# Approximate values from a learned model

ML-r²SCAN run on orthorhombic Y6Mn3CuAs3Se5S2 (No. 44) finished: shear modulus G = 39.9 GPa